Estimates for ideal, clean interfaces

At the ML-predicted r²SCAN+rVV10 level, MnIr(112) [P4/mmm] deposited on Nb<sub>6</sub>C<sub>5</sub>(11-1) [C2/m] shows a work of separation of 3.8 J/m².
According to ML-predicted r²SCAN+rVV10, R-3m PtCoO2(01-12) on Pm-3m ThTe(110) has a work of separation of 2.9 J/m².